Estimated by a model fitted to DFT

Crystal; Space group; System; Functional; Result
TiSi2; Fddd; Y_Si-V_Si pair, C54; ML-estimated r2SCAN; long-range migration barrier 1.94 eV
Mo; -; Br on the Mo site paired with a Mo vacancy, bcc; ML-r2SCAN; migration enthalpy 1.52 eV